Surrogate-model predictions

{"compound": "hexagonal GaN", "system": "complex of a titanium-on-gallium substitution and the beryllium interstitial", "method": "ML-HSE06", "binding energy (positive = bound) for Ti_Ga× + Beᵢ•• + e⁻ → (Ti_Ga-Beᵢ)• [eV]": 0.68}
{"compound": "4H-SiC", "space_group": "P6₃mc, no. 186", "system": "complex of a bismuth-on-carbon substitution and the chromium interstitial", "method": "ML-HSE06", "binding energy (positive = bound) for Fermi energy at the valence band edge [eV]": -0.75}
{"compound": "corundum (Al₂O₃)", "system": "complex of a lithium-on-aluminum substitution and a silicon-on-aluminum substitution", "method": "estimated HSE06", "binding energy (positive = bound) for Li_Al• + Si_Al• → (Li_Al-Si_Al)•• [eV]": 0.09}
{"compound": "m-ZrO₂", "system": "complex of a gallium-on-zirconium substitution and the chlorine interstitial", "method": "ML-predicted HSE06", "binding energy (positive = bound) for neutral defects [eV]": 2.66}
{"compound": "HfO2", "space_group": "Pca21", "system": "P on O's site next to interstitial O", "method": "ML-HSE06", "binding energy (positive = bound) for P_O• + Oᵢ′′ → (P_O-Oᵢ)′ [eV]": 1.86}
{"compound": "diamond cubic Si", "system": "complex of the cobalt interstitial and the iron interstitial", "method": "ML-HSE06", "binding energy (positive = bound) for neutral defects [eV]": 0.34}
{"compound": "zinc-blende GaAs", "space_group": "F-43m", "system": "B on Ga's site next to interstitial N", "method": "ML-HSE06", "binding energy (positive = bound) for B_Ga× + Nᵢ′ → (B_Ga-Nᵢ)′ [eV]": 0.72}